formula & theory & remark & separation energy per unit area [J/m^2] \\
\hline
NiC2O2S2 in bilayer form & ML-r2SCAN+rVV10 & this method failed a lab check & 0.220 \\
PdAsTe3 in bilayer form & ML-r2SCAN+rVV10 & this method failed a lab check & 0.473 \\
bilayer Mg2Co2Te5 & ML-r2SCAN+rVV10 & this method failed a lab check & 0.358 \\
Ta3SeI7 in bilayer form & ML-r2SCAN+rVV10 & this method failed a lab check & 0.264 \\